Surrogate-model predictions

Q: What does estimated r2SCAN+rVV10 give for the aluminum arsenide (110) (F$\bar{4}$3m)/lanthanum indate (001) (Pnma) interface?
A: The work of separation is 1.99 J m⁻².

Task: estimate the estimated r2SCAN+rVV10 result for the dihafnium silicide (211) (I4/mcm)/scandium monosilicide (010) (Cmcm) interface.
Answer: work of separation 2.92 J m⁻²

Q: What does estimated r2SCAN+rVV10 give for barium(110)/strontium hafnate (001) (remark: this method failed a lab check: a work of adhesion's change between two substrates)?
A: The work of separation is 0.9 J m⁻².

Task: estimate the estimated r2SCAN+rVV10 result for the barium hexafluorosilicate (11$\bar{2}$0) (R$\bar{3}$m)/lanthanum oxysulfide (0001) (P$\bar{3}$m1) interface.
Answer: work of separation 0.52 J m⁻²

Task: estimate the estimated r2SCAN+rVV10 result for cadmium(0001)/disilicon dinitride oxide (110) (remark: this method failed its lab check).
Answer: work of separation 0.91 J m⁻²

Q: What does estimated r2SCAN+rVV10 give for P6422 TaSi2(10-11) on Pm-3n V3Sn(100)?
A: The work of separation is 4.05 J m⁻².

Task: estimate the estimated r2SCAN+rVV10 result for the rhombohedral RbLaS₂(0001)/hexagonal CdSe(0001)A interface.
Answer: work of separation 0.24 J m⁻²

Q: What does estimated r2SCAN+rVV10 give for the cadmium sulfide (10$\bar{1}$0) (P6$_3$mc)/lead sulfide (100) (Fm$\bar{3}$m) interface?
A: The work of separation is 0.46 J m⁻².

Task: estimate the estimated r2SCAN+rVV10 result for I41md TaP(001) on P21/m HfTe3(001).
Answer: work of separation 2.83 J m⁻²

Task: estimate the estimated r2SCAN+rVV10 result for the niobium nitride (10$\bar{1}$0) (P$\bar{6}$m2)/strontium fluoride (111) (Fm$\bar{3}$m) interface (remark: this method failed a lab check: work of separation).
Answer: work of separation 0.53 J m⁻²

Q: What does estimated r2SCAN+rVV10 give for the tungsten(111) (Pm$\bar{3}$n)/magnesium germanium arsenide (100) (I$\bar{4}$2d) interface (remark: this method failed a lab check: work of separation)?
A: The work of separation is 3.81 J m⁻².

Q: What does estimated r2SCAN+rVV10 give for Pm-3m Pd3Sn(100) on Pm-3m Ti3AlN(100)?
A: The work of separation is 4.84 J m⁻².